K3ZrSc5S11 (R-3m) by ML-r2SCAN and PBEsol+U → total (electronic + ionic) dielectric constant 16.5